Estimated by a model fitted to DFT

[ML-estimated r²SCAN+rVV10] P42/mnm CrO2(100) on F-43m LiAlGe(110) (remark: this method failed a lab check: work of separation): work of separation per unit area = 2.12 J m⁻²
[ML-estimated r²SCAN+rVV10] I4/mmm Gd2BiO2(103) on I4/mmm Li2CN2(101) (remark: this method failed a lab check: work of separation): work of separation per unit area = 0.63 J m⁻²
[ML-estimated r²SCAN+rVV10] tetragonal Ti₅Si₄(001)/tetragonal FeF₂(001) stack (remark: this method failed a lab check: work of separation): work of separation per unit area = 2.51 J m⁻²
[ML-estimated r²SCAN+rVV10] orthorhombic Nb₂B₃(010)/cubic RbI(100) stack (remark: this method failed a lab check: work of separation): work of separation per unit area = 0.54 J m⁻²